Learned estimates of DFT results for materials that may not exist (not calculations).

Q: What does ML-HSE06 give for KScSnBr6 (space group P312)?
A: The estimated band gap E<sub>g</sub> is 3.51 eV.

Task: estimate the ML-r2SCAN+rVV10 with HSE06 band edges result for the Bi<sub>3</sub>Se<sub>4</sub> (0001) (R-3m)/HfS<sub>3</sub> (001) (P2<sub>1</sub>/m) interface (remark: this method failed a lab check).
Answer: n-type Schottky barrier height 0.31 eV